{"compound": "SrNiPt3S8", "space_group": "R-3m, #166", "method": "ML-r²SCAN+U", "Young's modulus [GPa]": 64}
{"compound": "ThV18FeIr2Ru2", "space_group": "Amm2, #38", "method": "ML-r2SCAN", "Young's modulus [GPa]": 213}